Task: estimate the ML-DFT-r2SCAN result for a (11-2)-oriented surface of AlAu3Sn2 in Pm.
Answer: surface formation energy 0.68 J/m2

Q: What does ML-r²SCAN+rVV10 give for a film of iron(100) on lead sulfide (100) (remark: this method failed a lab check)?
A: The W_sep is 1.83 J/m2.